A fitted model's guesses for materials that may not exist:

formula  symmetry  case  theory  remark  result
WSi2 on top of In2AsP(110)  -  -  ML-DFT-r2SCAN  -  interface energy 1.87 J/m²
Nb  Im-3m, #229  dilute As solute  ML-DFT-r2SCAN  -  heat of solution from its element -1.24 eV
orthorhombic Sr2Ge(001)/cubic BaSnO3(100) heterostructure  -  -  ML-r2SCAN+rVV10 with HSE06 band edges  -  valence offset (film less substrate) 3.35 eV
amorphous Al0.64Zr0.23Nb0.13Ox  -  -  ML-r2SCAN+rVV10  a learned potential made the glass  density 4.10 g/cm³
SiGe (Ge fraction 0.875)/SiGe (Ge fraction 0.96875) heterojunction grown on Si0.53125Ge0.46875(001)  -  -  ML-HSE06 + SOC  this method failed a lab check  hole barrier from the first layer into the second -0.10 eV
amorphous W–Co–P–C (42 at.% W, 41 at.% Co, 11 at.% P and 6 at.% C)  -  -  ML-DFT-r2SCAN  a learned potential made the glass; the modulus is about 15% above a fully relaxed glass's  Young's modulus 201 GPa
Zr21Si2PdO48  Ibam, #72  (231)-oriented surface  ML-DFT-r2SCAN  -  surface energy 1.34 J/m2
tetragonal MnIr(110) contact to hexagonal ZnO(11-20)  -  -  ML-r2SCAN+rVV10 with HSE06 band edges  this method failed a lab check  electron barrier 0.16 eV